Estimates for ideal, clean interfaces

cubic indium antimonide (111)A on a rhombohedral KLaTe2(0001) substrate | ML-estimated r²SCAN+rVV10 | work of separation W_sep: 0.4 J/m2
trigonal magnesium iodide (0001) on a perovskite lanthanum rhodate (110) substrate | ML-estimated r²SCAN+rVV10 | work of separation W_sep: 0.27 J/m2